A fitted model's guesses for real and hypothetical materials (not simulated directly):

At the ML-r2SCAN meta-GGA level, a dilute Sr solute in Mo [Im-3m] shows a solution energy relative to the elemental solute of 4.84 eV. According to ML-r2SCAN meta-GGA, a dilute Sn solute in Nb [Im-3m] has a solution energy relative to the elemental solute of -0.80 eV. At the ML-r2SCAN meta-GGA level, a dilute solid solution of magnesium in Sn [I4_1/amd, #141] shows a solution energy relative to the elemental solute of 0.01 eV. According to ML-r2SCAN meta-GGA, a dilute Ge solute in Ru [P63/mmc] has a solution energy relative to the elemental solute of 0.22 eV. At the ML-r2SCAN meta-GGA level, a dilute solid solution of ruthenium in Ni shows a solution energy relative to the elemental solute of 0.54 eV. According to ML-r2SCAN meta-GGA, a dilute Ni solute in Sc [P6/mmm] has a solution energy relative to the elemental solute of 0.01 eV. According to ML-r2SCAN meta-GGA, a dilute solid solution of tellurium in A15 W has a solution energy relative to the elemental solute of 3.04 eV. According to ML-r2SCAN meta-GGA, a dilute Sr solute in V [P63/mmc] has a solution energy relative to the elemental solute of 4.65 eV. According to ML-r2SCAN meta-GGA, a dilute solid solution of molybdenum in Rh has a solution energy relative to the elemental solute of -1.04 eV.